# Learned estimates of DFT results for real and hypothetical materials (not calculations)

zirconium-iridium-tantalum metallic glass (64 at.% Zr, 24 at.% Ir and 12 at.% Ta) / ML-DFT-r2SCAN (remark: a learned potential made the glass) / mass density ρ_m: 10.34 g cm⁻³
orthorhombic Ag2 K1 Se4 Ta1 (space group Ama2) / ML-r2SCAN+rVV10 / estimated band gap: 1.91 eV
orthorhombic As1 Bi1 Li1 Na1 Sr4 Te2 (space group Pmmn), V(Te) migration, ion charge: 2, path: the easiest / ML-HSE06 on a learned potential's paths / diffusion energy barrier: 1.80 eV
tetragonal Au2 Ca1 O4 (space group I4_1/a), yttrium atom occupying a calcium lattice site / ML-DFT-HSE06 (remark: further charges may be stable) / transition level ε(0/1+) measured from the VBM: 2.87 eV
triclinic PH13C4N6O4 (space group P1) / ML-r2SCANh / E_form: -0.60 eV per atom
junction between ZnS0.0625Se0.8125Te0.125 and AlP on GaAs(001) / ML-HSE06 + SOC (remark: this method failed a lab check) / electron barrier from ZnS0.0625Se0.8125Te0.125 into AlP: -0.32 eV
monolayer WSi2N4/TaS2 interface / ML-r2SCAN+rVV10 with HSE06 band edges (remark: this method failed a lab check) / electron barrier height: 2.40 eV
hexagonal H5 Li3 Pt3 Ru2 Sr2 (space group P-6m2) / ML-r2SCAN+rVV10 / E_form: -0.46 eV per atom
hexagonal Tm(10-11)/rhombohedral RbDyS2(0001) / ML-r2SCAN+rVV10 with HSE06 band edges (remark: this method failed a lab check; 4f levels left out) / electron barrier height: 2.90 eV
orthorhombic Bi2 Te3 (space group Pnma), neutral tellurium vacancy, Te-rich conditions / ML-DFT-r2SCAN / defect formation energy: 1.46 eV
rhombohedral B6P(0001)/tetragonal InGaAs2(100) [zincblende (110)] heterojunction / ML-r2SCAN+rVV10 with HSE06 band edges / hole barrier from B6P into InGaAs2: -1.29 eV
Ta(110) on top of CaO(001) / ML-r2SCAN+rVV10 with HSE06 band edges / electron barrier height: 1.22 eV
monoclinic As1 I1 Mn2 O4 (space group P2_1/m) / ML-r2SCAN and HSE06 / optical permittivity ε_opt: 3.66
SnTe (space group Fm-3m), Te migration by the vacancy mechanism, charge: -2, path: the easiest / ML-r2SCAN+rVV10 on a learned potential's paths / diffusion energy barrier: 1.13 eV
monoclinic B4 O9 Sc3 Se3 Y1 (space group P2_1) / ML-DFT-HSE06 / estimated band gap: 3.16 eV
rhombohedral Cu2 Nb1 O6 Sc1 (space group R3) / ML-r2SCAN+U / bulk modulus B: 172 GPa